A fitted model's guesses for known or invented materials

Ir₂Ca₃Sb₄ [No. 12] was studied in ML-r2SCAN+rVV10, where its Fermi-level density of states g(EF) in the presence of SOC equals 0.388 per eV per atom.